## Rb6ZnS4 (space group P63mc)
ML-DFT-r2SCAN results
remark: without LO-TO splitting
highest-frequency Γ mode without LO–TO splitting: 257 1/cm